Properties predicted by machine learning for real and hypothetical materials (not calculations)

| Compound | Symmetry | Functional | Remark | Result |
|---|---|---|---|---|
| D8m W5Si3(110) on top of monoclinic TaON(100) | - | ML-r²SCAN+rVV10 | this method failed a lab check | work of separation 2.3 J/m² |
| triclinic C15H12F2N4O | P-1 | ML-r²SCAN+rVV10 | - | predicted band gap 3.0 eV |
| tetragonal Zn2VF6 | P42/mnm | ML-r²SCAN+U | - | formation energy -2.8 eV per atom |
| amorphous (SiO2)0.936(P2O5)0.043(B2O3)0.021 | - | ML-r2SCAN meta-GGA | a learned potential made the glass | static dielectric constant 3.8 |
| monoclinic CsAlTe2 | C2/c | ML-r²SCAN+rVV10 | - | electron effective mass 0.6 electron masses |
| tetragonal Nb3Si(100) on top of tetragonal AgGaSe2(110) | - | ML-r²SCAN+rVV10 | this method failed a lab check | work of separation 2.4 J/m² |
| amorphous (Ga2O3)0.84(Al2O3)0.16 | - | ML-r2SCAN meta-GGA | a learned potential made the glass | predicted gap with tail states 3.2 eV |
| amorphous Nb41Se59 (at.%) | - | ML-r2SCAN meta-GGA | a learned potential made the glass | static dielectric constant 18 |
| amorphous Al94Ce6 oxide | - | ML-r2SCAN meta-GGA | a learned potential made the glass | static dielectric constant 9 |
| amorphous (La2O3)0.379(HfO2)0.621 | - | ML-r²SCAN+rVV10 | a learned potential made the glass | density 7.5 g/cm³ |
| RuB2 on H-terminated diamond(110) | - | ML-r²SCAN with HSE06 band edges | this method failed a lab check | electron barrier 4.8 eV |
| tetragonal Sr5WZn4 | P4/mmm | ML-r2SCAN meta-GGA | - | plasma frequency 3.5 eV |
| trigonal LaSc2N3 | P-3m1 | ML-r2SCAN meta-GGA | without LO-TO splitting | highest zone-center phonon 606 cm⁻¹ |
| monoclinic In2TaO5 | C2/c | ML-r²SCAN, quasi-harmonic to first order | - | mean linear thermal expansion at 300 K by r2SCAN 6 10⁻⁶/K |
| cubic Ta6PdCu(312) slab | Pm-3 | ML-r2SCAN meta-GGA | - | surface energy 2.6 J/m² |
| orthorhombic LiCu2Zn2In3Se8 | Pmm2 | ML-DD-r²SCANH with spin-orbit coupling | - | predicted band gap 1.2 eV |